Task: estimate the ML-DFT (r2SCAN) result for Sc₄TiO₄ in I4/m.
Answer: DOS at EF 0.326 per eV per atom

Task: estimate the ML-r2SCAN+rVV10 with HSE06 band edges result for Li(Sr) in SrYAgSe₃ in Cmcm (at the allowed chemical potentials that minimize its formation energy) (remark: further charges may be stable).
Answer: defect formation energy at the valence band maximum (q = 0) 1.14 eV